Estimated by a model fitted to DFT

Within ML-predicted r2SCAN+rVV10, cadmium sulfide (110) (F-43m)/potassium tetrachloroplatinate (001) (P4/mmm) is found to have a work of separation W_sep of 0.2 J/m². Within ML-predicted r2SCAN+rVV10, the Ti-ended lead titanate (100)–indium (101) interface (remark: this method failed a lab check: a work of adhesion's change between two substrates) is found to have a work of separation W_sep of 0.6 J/m². C2 Ni5Ge3(110) on P63/mmc CrSb(0001) was studied in ML-predicted r2SCAN+rVV10, where its work of separation W_sep equals 2.6 J/m². Within ML-predicted r2SCAN+rVV10, I4/mcm V5Si3(100) on I4/mmm Na4OI2(001) (remark: this method failed a lab check: work of separation) is found to have a work of separation W_sep of 0.9 J/m². yttrium dodecaboride (111) (Fm-3m)/barium tritelluride (100) (P-42_1m) was studied in ML-predicted r2SCAN+rVV10 (remark: this method failed a lab check: work of separation), where its work of separation W_sep equals 1.3 J/m². potassium magnesium fluoride (100) (Pm-3m)/zinc selenide (110) (F-43m) was studied in ML-predicted r2SCAN+rVV10, where its work of separation W_sep equals 0.3 J/m². Within ML-predicted r2SCAN+rVV10, the molybdenum diboride (01−12)–antimony (0001) interface (remark: this method has passed no lab check, and failed one on pairs that react) is found to have a work of separation W_sep of 1.4 J/m². Within ML-predicted r2SCAN+rVV10, iridium oxide (110) (P4_2/mnm)/YCuS2 (100) (Pnma) (remark: this method failed a lab check: work of separation) is found to have a work of separation W_sep of 2.4 J/m².